Estimates, from a fitted model

Columns: ML-estimated band gap energy [eV]; ML-estimated bulk modulus [GPa]; ML-estimated formation enthalpy [eV/atom]; ML-estimated Debye temperature Θ_D [kelvin]
CsSn1.9Ge0.1Br5: 3.12 13.1 -1.2 120
TeS2N2Cl2: 2.33 13.2 0.10 160
Na2SrGa6Ge4S7: 1.94 40.9 -0.9 270
NaAg2SbS3: 2.07 27.1 -0.46 170
Cs5Sn(AsSe3)4: 1.57 14.0 -0.72 130
Pnma Sr2CdSe3: 2.52 46.2 -1.7 220
Li2MnSi3Se8 (No. 227): 2.19 34.0 -0.80 220
SbSCl: 2.27 24.3 -0.62 190
KGaSi6H8N4: 3.41 23.9 -0.28 370
R-3m CeTlSe2: 1.59 38.2 -1.6 170
Al2Se1.86S1.14: 3.44 35.9 -1.2 280
Cu0.25Zn0.75O: 2.44 130 -1.5 390
Cs2PbS9Sb2Sr2: 2.11 21.4 -1.1 180
Rb2Ba3Te4: 2.96 20.7 -1.7 140
La3InSe6: 1.46 62 -1.9 230
Na2Sn2Zn3S8: 2.76 30.4 -0.9 240
Ce3Sb4Br3 (No. 220): 0.85 48.5 -1.5 210
Sn2GeSe4: 1.16 25.1 -0.38 180
H6In32S21: 1.29 31.1 -0.41 190
Cs6K2.82Na0.18AlSb4: 0.99 15.0 -0.58 120
Cs2Cd2Fe2PBr9: 2.45 16.0 -1.1 130
Sr2CoSi2S6O: 2.75 53 -1.6 310
EuO3Sr: 2.98 110 -3.1 360
AsCsS4Sr: 2.87 20.5 -1.2 180